Neural-network predictions

Ra2YSbO6 (space group C2/c); ML-r2SCAN+rVV10; predicted E_gap: 4.31 eV